Estimated by a model fitted to DFT

{"compound": "baddeleyite (ZrO2)", "system": "substitutional barium on the zirconium sublattice next to a W_Zr substitution", "method": "estimated HSE06", "binding energy (positive if they attract) (Ba_Zr(-2) + W_Zr(0) → Ba_Zr–W_Zr(-2)) [eV]": 0.2}
{"compound": "diamond-cubic Ge", "space_group": "Fd-3m", "system": "C_i-N_i pair", "method": "ML-estimated HSE06", "binding energy (positive if they attract) (between neutral defects) [eV]": 2.52}